ML-r²SCAN+rVV10 gives HgBe2Se3 (Cc) (remark: without LO-TO splitting) a top optical phonon of 528 cm-1. ML-r²SCAN+rVV10 gives trigonal ordered Mg0.8Zn0.2Te (P3m1, no. 156) (remark: without LO-TO splitting) a top optical phonon of 300 cm-1. ML-r²SCAN+U predicts that triclinic In2AlTaO6 (P-1, no. 2) (remark: without LO-TO splitting) has a top optical phonon of 824 cm-1. ML-r2SCAN gives monoclinic Cu2Ge(PSe4)2(SeH)2·4H2O (P2_1/c, no. 14) (remark: without LO-TO splitting) a top optical phonon of 3269 cm-1. ML-r2SCAN predicts that orthorhombic Ba4CaZrTiO9 (Pmma, no. 51) (remark: without LO-TO splitting) has a top optical phonon of 732 cm-1. ML-r²SCAN+rVV10 gives monoclinic ReO2F3 (P2_1/c, no. 14) (remark: without LO-TO splitting) a top optical phonon of 1072 cm-1. ML-r2SCAN predicts that orthorhombic Zr3AlN (Cmcm, no. 63) (remark: without LO-TO splitting) has a top optical phonon of 519 cm-1. ML-r²SCAN+U predicts that orthorhombic SrInPbCl7 (Pnma, no. 62) (remark: without LO-TO splitting) has a top optical phonon of 297 cm-1. ML-r²SCANh predicts that LuSeBr (Pmmn) (remark: without LO-TO splitting) has a top optical phonon of 211 cm-1. ML-r2SCAN predicts that monoclinic SrBiS(BS3) (P2_1/c, no. 14) (remark: without LO-TO splitting) has a top optical phonon of 901 cm-1. ML-r²SCAN+rVV10 predicts that Sr5AcTcSnN8 (Cmc21) (remark: without LO-TO splitting) has a top optical phonon of 822 cm-1. ML-r2SCAN gives orthorhombic KSn3P3 (Pmc2_1, no. 26) (remark: without LO-TO splitting) a top optical phonon of 334 cm-1. ML-r²SCANh gives orthorhombic Cr2S3 (Cmcm, no. 63) (remark: without LO-TO splitting) a top optical phonon of 400 cm-1. ML-r²SCAN+rVV10 gives cubic AgAlCr4S8 (F-43m, no. 216) (remark: without LO-TO splitting) a top optical phonon of 427 cm-1. ML-r²SCAN+rVV10 predicts that orthorhombic C6H4KN3O3S (P2_12_12_1, no. 19) (remark: without LO-TO splitting) has a top optical phonon of 3261 cm-1. ML-r2SCAN predicts that tetragonal SrPbAs2 (I-42d, no. 122) (remark: without LO-TO splitting) has a top optical phonon of 202 cm-1.